Values estimated by a neural network for possibly hypothetical materials

KSr2ScSi2O8 (P-3m1) | ML-r2SCAN+rVV10 | G-modulus 66 GPa
CaNi2AuB (I4mm, tetragonal) | ML-DFT-r2SCAN | G-modulus 50 GPa
Y3As (Pbcm, orthorhombic) | ML-DFT-r2SCAN | G-modulus 35.4 GPa
Sr4Ti11O26 (I-42m, tetragonal) | ML-r2SCAN+U | G-modulus 54 GPa